P41212 TeO2(101) on F-43m SiSn(110) was studied in ML-r2SCAN+rVV10 with HSE06 band edges, where its VBO (film − the substrate) equals -2.71 eV.

Ta4Nb15Co2 (space group Pmmm) was studied in ML-r2SCAN+rVV10, where its enthalpy of formation equals 0.01 eV per atom.